# Properties predicted by machine learning

K₃VO₃S [P2₁/m], S-site Te; ML-hybrid DFT (HSE06) (remark: further charges may be stable); (0/−) level relative to the valence band maximum: 4.15 eV
BaC₂ [P4₃2₁2], Ba-site vacancy; ML-r2SCAN with HSE06 band edges (remark: further charges may be stable); (0/−) level relative to the valence band maximum: 1.15 eV
PtGeSe [Pca2₁], Se-site O; ML-r2SCAN with HSE06 band edges (remark: further charges may be stable); (0/−) level relative to the valence band maximum: 1.09 eV
ZrNb(PO₄)₃ [R3c], O-site N; ML-r2SCAN with HSE06 band edges (remark: further charges may be stable); (0/−) level relative to the valence band maximum: 2.13 eV
Ga₂GeSe [I4̄2d], Ga-site Tl; ML-r2SCAN with HSE06 band edges (remark: further charges may be stable); (0/−) level relative to the valence band maximum: 1.02 eV
Ba₃TiS₅ [I4/mcm], Ti-site Al; ML-hybrid DFT (HSE06) (remark: further charges may be stable); (0/−) level relative to the valence band maximum: 0.13 eV
HoSbTe₃ [R3̄m], Ho-site vacancy; ML-r2SCAN with HSE06 band edges (remark: further charges may be stable; 4f levels left out); (0/−) level relative to the valence band maximum: 0.03 eV
Ca₂MgO₃ [P3̄m1], Mg-site Li; ML-hybrid DFT (HSE06) (remark: further charges may be stable); (0/−) level relative to the valence band maximum: 0.54 eV
AgInSnSe₄ [I4̄], Sn-site vacancy; ML-r2SCAN with HSE06 band edges (remark: further charges may be stable); (0/−) level relative to the valence band maximum: 1.20 eV
sulvanite-type Cu₃VSe₄, Se-site N; ML-r2SCAN with HSE06 band edges (remark: further charges may be stable); (0/−) level relative to the valence band maximum: 0.41 eV
Al2SbAs [I-42d], S on Sb's site; ML-r2SCAN+rVV10 with HSE06 band edges (remark: further charges may be stable); (0/−) level relative to the valence band maximum: 1.55 eV
LaOBr [P4/nmm], native La interstitial; ML-r2SCAN+rVV10 with HSE06 band edges (remark: further charges may be stable); (0/−) level relative to the valence band maximum: 4.71 eV
BaGeSO₆ [P312], Ge antisite on the S site; ML-r2SCAN with HSE06 band edges (remark: further charges may be stable); (0/−) level relative to the valence band maximum: 1.99 eV
dolomite-type MgSn(BO₃)₂, Sn-site Ga; ML-hybrid DFT (HSE06) (remark: further charges may be stable); (0/−) level relative to the valence band maximum: 0.92 eV
ZnSnAsP [I212121], C on P's site; ML-hybrid DFT (HSE06) (remark: further charges may be stable); (0/−) level relative to the valence band maximum: 0.01 eV
YAl₃N₄ [Cm], N-site C; ML-r2SCAN with HSE06 band edges (remark: further charges may be stable); (0/−) level relative to the valence band maximum: 1.58 eV
Li₃Sb₇ [R32], Sb-site vacancy; ML-hybrid DFT (HSE06) (remark: further charges may be stable); (0/−) level relative to the valence band maximum: 0.30 eV
GaAl2Sb3 [Cc], Mg on Ga's site; ML-r2SCAN+rVV10 with HSE06 band edges (remark: further charges may be stable); (0/−) level relative to the valence band maximum: 0.01 eV
Al2Mo3O12 [Pbcn], Nb on Mo's site; ML-hybrid DFT (HSE06) (remark: further charges may be stable); (0/−) level relative to the valence band maximum: 1.44 eV
ZnSiO₃ [R3̄], Si-site Al; ML-hybrid DFT (HSE06) (remark: further charges may be stable); (0/−) level relative to the valence band maximum: 0.52 eV
BaCu₃NbO₅ [P222₁], Ba-site Fe; ML-hybrid DFT (HSE06) (remark: further charges may be stable); (0/−) level relative to the valence band maximum: 1.70 eV
Li₄TaNb₃O₁₂ [R3], Nb-site W; ML-hybrid DFT (HSE06) (remark: further charges may be stable); (0/−) level relative to the valence band maximum: 4.46 eV
Si(SeO3)2 [Pa-3], Fe on Si's site; ML-hybrid DFT (HSE06) (remark: further charges may be stable); (0/−) level relative to the valence band maximum: 1.40 eV
BaYAgTe3 [Cmcm], Sb on Te's site; ML-DD-RSH-CAM (remark: further charges may be stable); (0/−) level relative to the valence band maximum: 0.26 eV
chalcopyrite Al₀.₅Ga₀.₅P, P antisite on the Al site; ML-DD-RSH-CAM (remark: further charges may be stable); (0/−) level relative to the valence band maximum: 2.25 eV
Zr3N4 [Pnma], Cr on Zr's site; ML-r2SCAN with HSE06 band edges (remark: further charges may be stable); (0/−) level relative to the valence band maximum: 1.05 eV
AlSe [P63/mmc], Se vacancy; ML-r2SCAN+rVV10 with HSE06 band edges (remark: further charges may be stable); (0/−) level relative to the valence band maximum: 1.42 eV
AgInW₂O₈ [P2/c], In-site Co; ML-r2SCAN with HSE06 band edges (remark: further charges may be stable); (0/−) level relative to the valence band maximum: 1.38 eV
InGaO₃ [R3̄], O-site C; ML-r2SCAN with HSE06 band edges (remark: further charges may be stable); (0/−) level relative to the valence band maximum: 2.96 eV
C₅H₉N₂O₄P [P2₁], C-site vacancy; ML-DD-RSH-CAM (remark: further charges may be stable); (0/−) level relative to the valence band maximum: 5.52 eV
MgTe [P6₃mc], Te-site N; ML-hybrid DFT (HSE06) (remark: further charges may be stable); (0/−) level relative to the valence band maximum: 0.49 eV
BeGeN₂ [Pna2₁], Ge-site As; ML-hybrid DFT (HSE06) (remark: further charges may be stable); (0/−) level relative to the valence band maximum: 3.99 eV